Values estimated by a neural network for real and hypothetical materials (not calculations):

ML-r2SCAN with HSE06 band edges predicts that the point defect V<sub>Sc</sub> in ScLi<sub>3</sub>P<sub>2</sub> [P-3m1] (defect formation energy minimized over growth conditions) (remark: further charges may be stable) has a formation energy with Fermi level in mid gap of 2.04 eV.
ML-r2SCAN with HSE06 band edges gives the point defect La<sub>Pt</sub> in PtLa<sub>2</sub>NiO<sub>5</sub> [P4/mbm] (defect formation energy minimized over growth conditions) (remark: further charges may be stable) a formation energy with Fermi level in mid gap of 2.97 eV.
ML-r2SCAN with HSE06 band edges gives Ni on Sr's site in Sr7Zr(BO3)6 [R-3] (in the growth that favours it most) (remark: further charges may be stable) a formation energy with Fermi level in mid gap of 1.26 eV.
ML-r2SCAN with HSE06 band edges predicts that the point defect N<sub>Se</sub> in Ag<sub>2</sub>PSe<sub>3</sub> [P2<sub>1</sub>2<sub>1</sub>2<sub>1</sub>] (defect formation energy minimized over growth conditions) (remark: further charges may be stable) has a formation energy with Fermi level in mid gap of 2.00 eV.